Within ML-r2SCAN+rVV10, Te₂SO₃ [P2₁] is found to have a formation energy of -0.85 eV/atom.
Within ML-HSE06, the Liᵢ defect in tungsten ditelluride [P6₃/mmc] (remark: further charges may be stable) is found to have a transition level above valence band (+1/0) of 1.16 eV.
The (101̄4) facet of RbZn₄P₃ [R3̄m] was studied in ML-r2SCAN, where its ionization energy equals 3.54 eV.
Cr3Si on InGaAs2(001) was studied in ML-r2SCAN, where its interface energy equals 1.98 J/m².
Within ML-r2SCAN, RbAgPtF₆ [P312] is found to have a shear modulus of 7.9 GPa.
Within ML-r2SCAN, the (112̄6) facet of Y₁₄N₉S₅ [R3̄m] is found to have a surface energy of 1.21 J/m2.
Within ML-r2SCAN+rVV10, amorphous As42Al26Se11Te21 (remark: a learned potential made the glass) is found to have a formation energy of -0.30 eV/atom.
Within ML-r2SCAN, the (101̄2) facet of Sc₄SiN₃ [P6₃/mmc] is found to have an adsorption energy of O by r2SCAN of -3.21 eV.
Hf2ZrMn [P4/mmm] was studied in ML-r2SCAN, where its shear modulus equals 52 GPa.
Within ML-HSE06 with spin–orbit coupling, the junction between MgS₁₋ₓSeₓ (x = 0.4375) and ZnSe₁₋ₓTeₓ (x = 0.5) on a (001) ZnSe₀.₅Te₀.₅ substrate (remark: this method failed a lab check) is found to have an electron barrier from the first layer into the second of -0.22 eV.
ZrN(100) on a LaRu₂(111) substrate was studied in ML-r2SCAN+rVV10 (remark: this method failed a lab check), where its work of separation equals 2.24 J/m².
Within ML-r2SCAN+rVV10, Cs₂CdSe₃ [Cc] is found to have an estimated band gap of 1.75 eV.